- amorphous SiO<sub>2</sub>/HfO<sub>2</sub> stack with an oxide layer whose cations are 75% lanthanum and 25% sodium: ML-r²SCAN (remark: a learned potential made the glass; this method failed a lab check; the HfO2 is largely crystalline) threshold shift -0.969 V
- film of Pd(001) on MgWO<sub>4</sub>(−111): ML-r²SCAN+rVV10 with HSE06 band edges electron barrier 1.28 eV
- NdSiP3 [Pna21], (100) surface, from the bulk band edges: ML-r²SCAN (remark: 4f levels left out) ionization energy 4.73 eV
- orthorhombic intermetallic BaSr<sub>3</sub>Sn<sub>2</sub> [Pmc2<sub>1</sub>, No. 26]: ML-HSE06 predicted band gap 0.49 eV
- rhombohedral Cr<sub>2</sub>Zn<sub>2</sub>Mn<sub>6</sub>Li<sub>5</sub>O<sub>24</sub> [R3, No. 146]: ML-r²SCAN+U formation energy -1.80 eV per atom
- film of Cu<sub>3</sub>Au(111) on LaScO<sub>3</sub>(100): ML-r²SCAN+rVV10 (remark: this method failed a lab check) work of separation 1.12 J/m²
- amorphous SiO<sub>2</sub>/HfO<sub>2</sub> stack with an oxide layer whose cations are 75% carbon and 25% beryllium: ML-r²SCAN (remark: a learned potential made the glass; this method failed a lab check; the HfO2 is largely crystalline) threshold shift -0.365 V
- NiBaO2 [#63], chlorine on the oxygen site: ML-HSE06 (remark: further charges may be stable) transition level above valence band (+1/0) 1.17 eV
- rhombohedral Co<sub>2</sub>Si<sub>3</sub>Te<sub>3</sub> [R-3, No. 148], V<sub>Te</sub><sup>0</sup>, under tellurium-rich conditions: ML-r²SCAN+rVV10 formation energy 3.35 eV
- InP<sub>0.4375</sub>As<sub>0.5625</sub>/In<sub>0.6875</sub>Ga<sub>0.3125</sub>As<sub>0.1875</sub>P<sub>0.8125</sub> heterojunction grown on In<sub>0.75</sub>Al<sub>0.25</sub>As(001): ML-HSE06 + SOC (remark: this method failed a lab check) electron barrier from the first layer into the second 0.21 eV
- tetragonal vanadium iron oxide VFeO<sub>4</sub> [I-4, No. 82], (100) surface: ML-r²SCAN+rVV10 ionization energy 8.07 eV
- largely disordered Cr<sub>3</sub>Ca electrode on a-HfO<sub>2</sub>, with 7 O/nm² at the interface: ML-r²SCAN (remark: a learned potential made the glass) unrelaxed work of separation 3.20 J/m²
- Cu2Zr2O5 [P21/c], Zr on Cu's site: ML-r²SCAN with HSE06 band edges (remark: further charges may be stable) transition level above valence band (+1/0) 2.10 eV
- monoclinic Zn<sub>2</sub>TeS [Cm, No. 8], As<sub>S</sub>, at the chemical potential limit most favorable to the defect: ML-r²SCAN+rVV10 with HSE06 band edges (remark: further charges may be stable) formation energy with Fermi level in mid gap -0.10 eV
- triclinic Al<sub>2</sub>Tm<sub>2</sub>Na<sub>2</sub>TeO<sub>10</sub> [P-1, No. 2]: ML-r²SCAN static dielectric constant 11.6
- monoclinic lithium scandium iodide Li<sub>3</sub>ScI<sub>6</sub> [C2, No. 5], (11-1) surface: ML-r²SCAN ionization energy 6.48 eV